Formula & Space group & System & Theory & ΔE_f [eV] \\
\hline
Zn₃SeS₂ & P3m1 & neutral zinc vacancy (V_Zn), Zn-rich & ML-r2SCAN & 3.81 \\
CaNiIn & Pnma & neutral Ca vacancy, Ca-rich & ML-r2SCAN & 2.37 \\
lanthanum(III) selenide (La₂Se₃) & R-3m & neutral selenium vacancy (V_Se), Se-rich & ML-r2SCAN & 4.25 \\
LiGa₅Ag₄Te₁₀ & I-4 & neutral silver vacancy (V_Ag), Ag-rich & ML-r²SCAN+rVV10 & 0.52 \\
barium peroxide (BaO₂) & I4/mmm & neutral oxygen vacancy (V_O), O-rich & ML-r2SCAN & 0.72 \\
BaAl₃Si₄Sb₃As & C2 & neutral antimony vacancy (V_Sb), Sb-rich & ML-r2SCAN & 2.01 \\
YZrN₂ & R-3m & neutral nitrogen vacancy (V_N), N-rich & ML-r2SCAN & 4.26 \\
MoPdS & Pnma & neutral molybdenum vacancy (V_Mo), Mo-rich & ML-r2SCAN & 0.79 \\
Sr₂Co₂Ge₂N & C2/m & neutral nitrogen vacancy (V_N), N-rich & ML-r2SCAN & 2.35 \\
Tm₂HfC & P6₃/mmc & neutral hafnium vacancy (V_Hf), Hf-rich & ML-r2SCAN & 3.52 \\
BiV₂S₄ & C2/m & neutral vanadium vacancy (Vac_V), V-rich & ML-r2SCAN & 3.32 \\
Sb3AsTe6 & P21/m & neutral Sb vacancy, Sb-rich & ML-r2SCAN & 0.56 \\